Surrogate-model predictions

1. R-3m B(11-20) on P-3m1 CaMg2As2(10-11): surrogate r²SCAN+rVV10 separation work 1.3 J/m^2